Estimates from a network trained on simulations for materials that may not exist (not simulated directly).

| crystal | space group | method | isochoric specific heat at 298 K [J/(g K)] |
|---|---|---|---|
| trigonal In2UO6 | P321 | ML-r2SCAN | 0.32 |
| Zr2N2S | P-1 | ML-r2SCAN | 0.40 |
| cubic CoCr4Se8 | F-43m | ML-r2SCAN | 0.34 |
| PdSnHo | Pca21 | ML-r2SCAN | 0.19 |
| Ti5HgC2N2 | R-3m | ML-r2SCAN | 0.38 |
| tetragonal Na5GeAs3 | I422 | ML-r2SCAN | 0.51 |
| orthorhombic CdMnCrS4 | Imma | ML-r2SCAN | 0.46 |
| trigonal YCuSe2 | P3m1 | ML-r2SCAN | 0.31 |
| tetragonal Mg2Cd3S5 | I-4m2 | ML-r2SCAN+rVV10 | 0.42 |
| orthorhombic Ba2V2GeS6 | Ama2 | ML-r2SCAN+rVV10 | 0.39 |
| tetragonal YIr2O4 | P4/mmm | ML-r2SCAN | 0.25 |
| Mg4SnGe | R-3m | ML-r2SCAN | 0.48 |
| orthorhombic KAgAu2F8 | Fddd | ML-r2SCAN | 0.38 |
| cubic MoGa7 | Fm-3m | ML-r2SCAN | 0.33 |
| Li4TiMn2Pd3O14 | P21/m | ML-r2SCAN+U | 0.59 |
| monoclinic C11H17NO2 | P21 | ML-r2SCAN | 1.3 |
| triclinic AgBiP2At | P1 | ML-r2SCAN | 0.20 |
| orthorhombic Mg5Si7Te4Pd5 | Immm | ML-r2SCAN | 0.35 |
| Cu2MnSrTe4 | I-42m | ML-r2SCAN+rVV10 | 0.25 |
| orthorhombic SrNiIn2 | Cmcm | ML-r2SCAN | 0.26 |
| orthorhombic VAgSnGeSe6 | Cmmm | ML-r2SCAN+rVV10 | 0.29 |
| orthorhombic MgAlReO4 | Imma | ML-r2SCAN+U | 0.41 |
| monoclinic Y3Te2Pt2 | C2/m | ML-r2SCAN | 0.18 |
| monoclinic Pt2O(AsO4) | C2/c | ML-r2SCAN+U | 0.27 |